Neither calculated nor measured, every value below is a machine-learned model's estimate of what the named method would find. Some random noise has been added.

In the surrogate HSE06 description of a vacancy decorated with two Al on adjacent substitutional sites in Si (Fd-3m) after capturing a single N interstitial, the neutral-interstitial binding energy is about 4.79 eV.
Modelling a defect pair in Si (Fd-3m) with Mn at a site normally held by Si next to a single Zr interstitial with surrogate HSE06, one finds that the pair binding energy (energy of the isolated neutral defects minus that of the neutral pair) is 2.5 eV.
Within surrogate HSE06, the binding energy (cost of moving the two defects far apart, all species neutral) for SiGe (F-43m) containing the F-on-Ge substitution and one Mg atom in place of a host Ge atom as nearest neighbours comes to 2.6 eV.
Density functional theory with surrogate HSE06 puts the complex binding energy (sum of the two neutral formation energies minus that of the neutral pair) for the nearest-neighbour pair of O on a host lattice site and substitutional N on the Ge site in germanium at about 1.9 eV.
Evaluating the neutral-interstitial binding energy for the defect in Ge made by adding Ag at an interstitial site to a vacancy decorated with one S on adjacent substitutional sites with surrogate HSE06 gives 3.6 eV.
Surrogate HSE06 predicts the attachment energy (one extra neutral interstitial joining a neutral cluster, positive if bound) for the Ta_i defect bound to a vacant site bordered by one Ga in substitutional positions in germanium to be 3.06 eV.
Surrogate HSE06 | Pt at a site normally held by Ge immediately neighbouring a substitutional Cr atom in germanium | neutral-pair binding energy (positive when the pair is more stable than its separate neutral parts) | about 0.7 eV
